Calculated results with some random noise added

| crystal | symmetry | case | method | remark | result |
|---|---|---|---|---|---|
| TiSi2 | Fddd | vacancy-mediated Nb_Ti (V_Ti partner), C54 | approximate r2SCAN | - | migration barrier (in all three dimensions) 4.99 eV |
| CaF2 | Fm-3m | O migration by the interstitial mechanism, fluorite-type, charge -2 | approximate HSE06 | In r2SCAN a form with the displaced host atom further from the guest, or the host further rearranged, lies up to 0.1 eV below the lowest compact form | kinetic barrier to long-range diffusion (in all three dimensions) 1.32 eV |